Surrogate-model predictions

ML-predicted r²SCAN+rVV10 run on Fm-3m ScSe(100) on I4/mmm Pt2Si(112) finished: interface separation energy = 2.22 J m-2
ML-predicted r²SCAN+rVV10 run on HoMg(100)/Ba2ZnSb2(011) junction (remark: this method failed a lab check: work of separation) finished: interface separation energy = 1.5 J m-2
ML-predicted r²SCAN+rVV10 run on Cu3Au(110)/Dy2O3(110) junction (remark: this method failed a lab check: work of separation) finished: interface separation energy = 1.62 J m-2
ML-predicted r²SCAN+rVV10 run on CoSi(100)/ZrTe3(001) junction finished: interface separation energy = 1.13 J m-2
ML-predicted r²SCAN+rVV10 run on TaB2(10-11)/AlB2-type YSi2(10-10) junction finished: interface separation energy = 2.01 J m-2
ML-predicted r²SCAN+rVV10 run on ZrB2(0001)/TiC(100) junction finished: interface separation energy = 3.93 J m-2
ML-predicted r²SCAN+rVV10 run on NiTe2(0001)/YZn(111) junction finished: interface separation energy = 2.33 J m-2
ML-predicted r²SCAN+rVV10 run on RuAl(100)/B6As(10-11) junction (remark: this method failed a lab check: work of separation) finished: interface separation energy = 4.25 J m-2
ML-predicted r²SCAN+rVV10 run on Cu3Au(111) on TiB(101) (FeB structure) (remark: this method has passed no lab check, and failed one on pairs that react) finished: work of interfacial separation per unit area = 3.01 J m-2
ML-predicted r²SCAN+rVV10 run on HfRu(110)/AlTaO4(010) junction (remark: this method failed a lab check: work of separation) finished: interface separation energy = 2.36 J m-2
ML-predicted r²SCAN+rVV10 run on ZrSiSe(001)/BaNbO3(100) junction finished: interface separation energy = 1.15 J m-2
ML-predicted r²SCAN+rVV10 run on PdSi(111)/TiC(100) junction finished: interface separation energy = 2.6 J m-2
ML-predicted r²SCAN+rVV10 run on ScAl3(100)/As2S3(010) junction (remark: this method failed a lab check: work of separation) finished: interface separation energy = 1.59 J m-2
ML-predicted r²SCAN+rVV10 run on Pt2Si3(0001)/MnPS3(001) junction (remark: this method failed a lab check: work of separation) finished: interface separation energy = 0.67 J m-2
ML-predicted r²SCAN+rVV10 run on Fdd2 TiP2S6(110) on I41/a HfGeO4(001) finished: interface separation energy = 0.3 J m-2
ML-predicted r²SCAN+rVV10 run on Zr5Ge3(10-10)/tetragonal BaTiO3(110) junction (remark: this method failed a lab check: work of separation) finished: interface separation energy = 2.58 J m-2